At the ML-r2SCAN level, NbN₃O₉ in Cc shows a mean electron mass of 6 m_e.
According to ML-r2SCAN, Y₃Zr₃Ag₃Se₄S₈ in P2₁/c has a mean electron mass of 1.1 m_e.